Machine-learning estimates, not calculations

estimated r2SCAN+rVV10 run on TiPtGe (100)/ZnIn2Se4 (100) finished: work of separation per unit area = 1.57 J/m2
estimated r2SCAN+rVV10 run on Ti9Se2 (100)/tetragonal HfO2 (100) (remark: this method failed a lab check: work of separation) finished: work of separation per unit area = 2.41 J/m2
estimated r2SCAN+rVV10 run on LaRh (001)/Sr2NBr (0001) (remark: this method failed a lab check: work of separation) finished: work of separation per unit area = 0.6 J/m2
estimated r2SCAN+rVV10 run on RuO2 (110)/TlSbTe2 (11-20) (remark: this method failed a lab check: work of separation) finished: work of separation per unit area = 0.88 J/m2
estimated r2SCAN+rVV10 run on Cmcm CrB(010) on P4/nmm LaCuOSe(102) (remark: this method failed a lab check: work of separation) finished: work of separation per unit area = 1.96 J/m2
estimated r2SCAN+rVV10 run on LaCu2 (0001)/Ag3Sn (001) finished: work of separation per unit area = 2.02 J/m2
estimated r2SCAN+rVV10 run on Zr-terminated SrZrO3 (010) (orthorhombic perovskite type)–Cr (110) interface (remark: this method failed a lab check: a work of adhesion's change between two substrates) finished: interface separation energy = 1.74 J/m2
estimated r2SCAN+rVV10 run on Fd-3m LaRu2(111) on Fddd TiSi2(010) finished: work of separation per unit area = 3.49 J/m2
estimated r2SCAN+rVV10 run on Im-3m Li(111) on I4/mcm W5Si3(110) finished: work of separation per unit area = 2.45 J/m2
estimated r2SCAN+rVV10 run on CaHI (001)/Sc2Te3 (001) finished: work of separation per unit area = 0.22 J/m2
estimated r2SCAN+rVV10 run on Sm (0001)/HfPdSn (100) (remark: this method failed a lab check: work of separation) finished: work of separation per unit area = 2.56 J/m2
estimated r2SCAN+rVV10 run on LiPb (10-11)/ThO2 (111) (remark: this method failed a lab check: work of separation) finished: work of separation per unit area = 0.96 J/m2
estimated r2SCAN+rVV10 run on ThN (100)/ScS (100) finished: work of separation per unit area = 2.28 J/m2
estimated r2SCAN+rVV10 run on V2C (110)/Ca2Si (001) (remark: this method failed a lab check: work of separation) finished: work of separation per unit area = 2.42 J/m2
estimated r2SCAN+rVV10 run on TiB2 (10-11)/WN (0001) finished: work of separation per unit area = 5.33 J/m2
estimated r2SCAN+rVV10 run on CuMnAs (001)/ScPt3 (100) finished: work of separation per unit area = 3.82 J/m2
estimated r2SCAN+rVV10 run on F-43m GaN(111)A on P42/nmc HfO2(101) finished: work of separation per unit area = 2.18 J/m2
estimated r2SCAN+rVV10 run on Pnma TlAgTe(001) on R-3c AlF3(0001) finished: work of separation per unit area = 0.7 J/m2
estimated r2SCAN+rVV10 run on P6/mmm LaCu2(10-10) on I-42d CuInSe2(110) (remark: this method failed a lab check: work of separation) finished: work of separation per unit area = 1.87 J/m2
estimated r2SCAN+rVV10 run on Ti2GaC (0001)/ZnV2O6 (10-1) (remark: this method failed a lab check: work of separation) finished: work of separation per unit area = 4.45 J/m2
estimated r2SCAN+rVV10 run on NiB (010)/PtS2 (0001) (remark: this method failed a lab check: work of separation) finished: work of separation per unit area = 1.26 J/m2
estimated r2SCAN+rVV10 run on IrO2 (100)/HfC (100) finished: work of separation per unit area = 2.48 J/m2
estimated r2SCAN+rVV10 run on CaZrO3 (001) (orthorhombic perovskite type)–Pt (111) interface (remark: this method failed a lab check: a work of adhesion's change between two substrates) finished: interface separation energy = 1.41 J/m2
estimated r2SCAN+rVV10 run on InGaN2 (010) [wurtzite (10-10)]/Bi2O2Se (103) finished: work of separation per unit area = 1.26 J/m2
estimated r2SCAN+rVV10 run on NiSb (0001)/CuInO2 (01-12) (remark: this method failed a lab check: work of separation) finished: work of separation per unit area = 1.86 J/m2
estimated r2SCAN+rVV10 run on InBi (001)/Ir (111) finished: work of separation per unit area = 2.31 J/m2
estimated r2SCAN+rVV10 run on CuAl2 (110)/LiTl (100) finished: work of separation per unit area = 1.57 J/m2
estimated r2SCAN+rVV10 run on hexagonal Co (10-11)/Ba2ZrS4 (001) (remark: this method failed a lab check: work of separation) finished: work of separation per unit area = 1.35 J/m2
estimated r2SCAN+rVV10 run on Sb2Te (0001)/TaB2 (10-11) finished: work of separation per unit area = 0.87 J/m2
estimated r2SCAN+rVV10 run on Pm-3n Mo3Ge(100) on Fm-3m SrF2(111) (remark: this method failed a lab check: work of separation) finished: work of separation per unit area = 0.71 J/m2
estimated r2SCAN+rVV10 run on Ta (110)/NaYS2 (0001) (remark: this method failed a lab check: work of separation) finished: work of separation per unit area = 0.32 J/m2
estimated r2SCAN+rVV10 run on HoTl (110)/hexagonal La (0001) finished: work of separation per unit area = 1.96 J/m2